Surrogate-model predictions (not calculations)

When hexagonal Cr2AlC(0001) with a TiO2(100) [P4_2/mnm] overlayer is calculated with ML-r2SCAN+rVV10 (remark: this method failed a lab check), the work of separation is 2.7 J/m^2.
When Ti6N in R-3 is calculated with ML-r2SCAN, the K_0 is 138 GPa.
When the (1 0 -1) surface plane of monoclinic Y3C2 in C2/m, #12 is calculated with ML-r2SCAN+rVV10, the surface energy is 1.1 J/m^2.
We ran ML-r2SCAN+rVV10 with HSE06 band edges on P-4m2 AlGaAs2(100) [zincblende (110)] on I-42d CuPN2(100) and found that its valence band offset ΔE_v (positive if lower in CuPN2) is 0.6 eV.
When monoclinic Sr2CaF8 in Cm, #8 is calculated with ML-r2SCAN (remark: without LO-TO splitting), the top zone-centre optical mode is 445 cm^-1.
We ran ML-r2SCAN on amorphous SiO2/HfO2 with an oxide layer of 75% Tl and 25% Sr (remark: a learned potential made the glass; this method failed a lab check; the HfO2 is largely crystalline) and found that its ΔV_th is -1.18 V.
When a dilute S solute in Fe in P63/mmc is calculated with ML-r2SCAN, the impurity solution energy relative to its pure element is 0.5 eV.
When tetragonal Y2HfCo3Ni3 in P4_2/mnm, #136 is calculated with ML-r2SCAN, the r2SCAN plasma frequency is 2.5 eV.
We ran ML-r2SCAN+rVV10 on monoclinic ordered Ti2.5Zr0.5N2 in P2/m, #10 and found that its predicted bandgap is 0.0 eV.
When the (1 0 -1) surface plane of monoclinic ScV3O9 in C2/c, #15 is calculated with ML-r2SCAN, the ionisation energy is 8.5 eV.
When amorphous Si34Al34Ti23Ta9 oxynitride with 26% N is calculated with an ML model of a learned potential, the density (d) is 3.6 g/cm^3.
When triclinic CsK6LiZn2O6 in P-1, #2 is calculated with ML-r2SCAN, the total (electronic + ionic) dielectric constant is 11.
When trigonal KNb6Se8 in P-3, #147 is calculated with ML-r2SCAN, the average linear thermal expansion coefficient at 300 K is 11 10⁻⁶/K.
When N_i in trigonal HfSi2N4 in P-3m1, #164 is calculated with ML-HSE06 (remark: further charges may be stable), the (0/−) level relative to the valence band maximum is 1.5 eV.
We ran ML-r2SCAN on the (1 0 0) surface plane of monoclinic Sr3Zn7Ga4 in C2/m, #12 and found that its WF is 3.1 eV.
When Mo3Ga on InGaAs2(001) is calculated with ML-r2SCAN, the energy per unit interface area is 1.3 J/m^2.